# ML estimates for real and hypothetical materials

Crystal; Symmetry; Functional; Remark; Top optical phonon [cm-1]
AgY₅Te₈; I-4; ML-r2SCAN; without LO-TO splitting; 164
AlInS₃; P6₁; ML-r2SCAN+rVV10; without LO-TO splitting; 485
ThTl₄Se₄; C2/m; ML-r2SCAN+rVV10; without LO-TO splitting; 170
V₂Zn₂Ba₂Se; P6₃/mmc; ML-r2SCAN+rVV10; without LO-TO splitting; 273
Pd8Tl2Sb; P4/mmm; ML-r2SCAN; without LO-TO splitting; 206
Ag₄AlNb₈La₃O₂₈; P2; ML-r2SCAN; without LO-TO splitting; 886
MgK₂Se₂; Ibam; ML-r2SCAN+rVV10; without LO-TO splitting; 322
Cu₂Ti₂BaP₂O₁₂; C2/m; ML-r2SCAN+U; without LO-TO splitting; 1094
InSrNaF₆; P-31c; ML-r2SCAN; without LO-TO splitting; 497
VGaFe2IrO7; Imma; ML-r2SCAN+U; without LO-TO splitting; 696
Co₄BaO₅; I-4; ML-r2SCAN; without LO-TO splitting; 616
OsNa₅O₆; C2/m; ML-r2SCAN; without LO-TO splitting; 737
Ru₃Ca₁₁Ba₃O₂₀; Pmma; ML-r2SCAN; without LO-TO splitting; 665
CuSbOS; Pbcm; ML-r2SCANh; without LO-TO splitting; 583
MnN₂H₄TeO₄; Pccn; ML-r2SCAN; without LO-TO splitting; 3616
Ca₂BaO₃; P2₁/m; ML-r2SCAN; without LO-TO splitting; 478
Fe₄CdTa₂Ba₄O₁₇; P6₃mc; ML-HSE06; without LO-TO splitting; 825
SrBa₄TeO₆; P-1; ML-r2SCAN; without LO-TO splitting; 567
Ir₂CaB₂; Fddd; ML-r2SCAN; without LO-TO splitting; 821
MoBiCaNaO₆; Pna2₁; ML-r2SCAN; without LO-TO splitting; 932
DyRbSe₂; R-3m; ML-r2SCAN+rVV10; without LO-TO splitting; 183
strontium metaniobate (SrNb₂O₆); P-31m; ML-r2SCANh; without LO-TO splitting; 752
HfPrSbO₆; P312; ML-r2SCAN; without LO-TO splitting; 683
Ga₃Cr₂Al₃O₁₂; P-1; ML-r2SCAN+U; without LO-TO splitting; 808
C₂H₃N₅O₂; C2; ML-r2SCANh; without LO-TO splitting; 3343
Ta₂SrBaK₁₀P₈; P-1; ML-r2SCAN; without LO-TO splitting; 402
AsOF; P2₁; ML-r2SCAN+rVV10; without LO-TO splitting; 783
strontium nickel tungstate (Sr₂NiWO₆); P2₁/c; ML-r2SCAN+U; without LO-TO splitting; 848
GaOsSc₂; P4/mmm; ML-r2SCAN; without LO-TO splitting; 276
Ca2Cu(AsO4)2; C2/m; ML-r2SCAN; without LO-TO splitting; 895
ZnAl31As31Po; R3m; ML-r2SCANh; without LO-TO splitting; 408
CaFr₆I₈; R-3; ML-r2SCAN+rVV10; without LO-TO splitting; 149